Estimated by a model fitted to DFT

At the ML-estimated r2SCAN+rVV10 level, a film of hexagonal NiSb(101̄1) on tetragonal MgGeAs₂(001) (remark: this method failed a lab check: work of separation) shows a work of separation W_sep of 1.9 J/m².
At the ML-estimated r2SCAN+rVV10 level, a film of tetragonal TiAl(101) on tetragonal BaTiO₃(100) (remark: this method failed a lab check: work of separation) shows a work of separation W_sep of 2.2 J/m².